Estimated by a model fitted to DFT

ML-predicted r²SCAN+rVV10 run on Fm-3m HfB12(100) on P63/mmc C(0001) finished: W_sep = 0.3 J/m2
ML-predicted r²SCAN+rVV10 run on cubic Nb (111)/tetragonal Mo5Si3 (101) junction finished: W_sep = 4.5 J/m2
ML-predicted r²SCAN+rVV10 run on Pm-3m Ca3SnO(110) on P3121 GeO2(10-11) finished: W_sep = 2.6 J/m2
ML-predicted r²SCAN+rVV10 run on Fd-3m HfMo2(111) on Im-3m Fe(100) finished: W_sep = 4.5 J/m2
ML-predicted r²SCAN+rVV10 run on hexagonal InN (0001)B/orthorhombic KAuO2 (011) junction finished: W_sep = 0.8 J/m2
ML-predicted r²SCAN+rVV10 run on hexagonal Zr5Si3 (10-10)/rhombohedral KHoS2 (10-14) junction (remark: this method failed a lab check: work of separation) finished: W_sep = 1.6 J/m2
ML-predicted r²SCAN+rVV10 run on orthorhombic ZrGe (001)/orthorhombic PtGe (001) junction finished: W_sep = 2.1 J/m2
ML-predicted r²SCAN+rVV10 run on tetragonal Ta2B (001)/orthorhombic FeP2 (101) junction (remark: this method failed a lab check: work of separation) finished: W_sep = 5.5 J/m2